These calculated values have been blurred a little, so none is exact

According to approximate HSE, P substituting for Si next to the Si vacancy (P(Si)–V(Si)) in beta-silicon nitride (remark: the host may rearrange around P_Si–v_Si(-1); the host may rearrange around P_Si–v_Si(-2); P_Si–v_Si can rearrange into a lower defect) has a (-1/-2) defect level above the top of the valence band of 2.84 eV. According to approximate HSE, Hf substituting for Y next to H in an interstitial position (Hf(Y)–H(i)) in C-type yttrium oxide (remark: at or just beyond a band edge in HSE06) has a (-1/-2) defect level above the top of the valence band of 5.85 eV.